ML-r2SCAN+rVV10 gives Y(0001) on Al2O3(100) (β-gallia structure) (remark: this method failed a lab check) an interface separation energy of 0.92 J m-2.
ML-r2SCAN+rVV10 predicts that the LiGaO$_{2}$(010)–Al$_{3}$Sc(111) interface (remark: this method failed a lab check) has an interface separation energy of 1.68 J m-2.
ML-r2SCAN+rVV10 predicts that the GaN(11−20)–Cu$_{3}$Au(111) interface (remark: this method failed a lab check) has an interface separation energy of 1.68 J m-2.
ML-r2SCAN+rVV10 gives the BeO(11−20)–Ca(111) interface (remark: this method failed a lab check) an interface separation energy of 0.62 J m-2.